In place of calculations or measurements, all entries below give a machine-learned model's estimate of what the named method would yield. Some random noise has been added.

According to surrogate HSE06, the pairing energy (isolated neutral defects minus neutral pair, positive if bound) for a defect pair in rutile GeO2 with an interstitial vanadium atom next to Ta occupying one Ge site equals 0.3 eV.
[surrogate HSE06] The pair stabilization energy (energy saved by combining two neutral defects into a neutral complex) for the W-on-In substitution as a nearest neighbour of substitutional Ca on the In site in bixbyite In2O3 is about 2.0 eV.
The binding energy (neutral pair relative to its separate neutral parts, positive if bound) obtained with surrogate HSE06 for the first-neighbour pair formed by interstitial B and the Zn interstitial in silicon is 1.9 eV.
With exchange and correlation described by surrogate r2SCAN, the interfacial segregation energy (energy at the preferred interface site, taking the semiconductor interior as zero) for the amorphous Zr0.6Tm0.4O1.54N0.17/Si(001) heterointerface hosting an extra Ni atom between lattice sites (remark: an idealized interface; a learned potential made the glass) is -1.65 eV.
The entry for quartz-type GeO2 containing Br occupying one O site and an interstitial Ta atom as nearest neighbours records the surrogate HSE06 pairing energy (isolated neutral defects minus neutral pair, positive if bound) as -1.1 eV.
For one Au atom in an interstitial position with the W_i defect as its nearest neighbour in SiGe, ordered as zinc blende (the real alloy is random), surrogate HSE06 gives the pair binding energy (neutral charge states, negative if unbound) as 0.6 eV.
For the impurity-modified work of separation of the Cu(111)/Al-ended Nb2AlC(0001) (211 MAX structure) interface with a sheet density of 8.0e14 Cl atoms per cm² (remark: this method has passed no lab check, and failed one on pairs that react), surrogate r2SCAN+rVV10 yields 0.42 J/m2.
We report the surrogate r2SCAN work of adhesion (energy per area to part the interface into relaxed surfaces, leaving the impurity where the energy is lower) for the Sn(100)/LiTaO3(10-10) (lithium niobate structure) interface with B at a dose of 8.5e14 cm^-2 (remark: not checked against measurements) as 0.0 J/m².
Checked the surrogate r2SCAN interfacial segregation energy for interstitial N sitting between the Fe3Si film and the SiGe(110) surface (remark: an idealized interface) and got about -1.8 eV.
At the surrogate r2SCAN level, the interfacial dopant segregation energy for an extra Al atom between lattice sites at the interface that Ge(001) forms with Pt (remark: an idealized interface) is -2.64 eV.
Applied to interstitial B held at a vacant site bordered by one Zn in substitutional positions in Si (Fd-3m), surrogate HSE06 gives the trapping energy (energy released when the neutral cluster binds one more neutral interstitial) as about 6.12 eV.
Surrogate HSE06 pair binding energy (energy of the isolated neutral defects minus that of the neutral pair) for one Zr atom in an interstitial position with Ag substituting for Ge as its nearest neighbour in Ge (Fd-3m): 2.4 eV.
For the interface segregation energy for the Be-on-Si substitution placed at the ScCu (relaxed from COD 1523972)-on-Si(001) interface (remark: an idealized interface), the surrogate r2SCAN value is -2.2 eV.
System: the Zn-on-Si substitution at the interface of Si(111) with an overlayer of Sn (remark: an idealized interface); functional: surrogate r2SCAN; interface segregation energy (lowest-energy interface site minus semiconductor bulk site): -1.1 eV.
The entry for the interface between CuAu(101) and MoO2(-101) (tugarinovite structure) containing 1.3e15 atoms/cm² of Cl (remark: not checked against measurements) records the surrogate r2SCAN impurity-modified work of separation as about 1.1 J/m².
With exchange and correlation described by surrogate r2SCAN, the energy of segregation (dopant at the optimal interface site minus dopant in the semiconductor) for an interface between BaGe and Si(001) containing substitutional S on the Si site (remark: an idealized interface) is -2.71 eV.
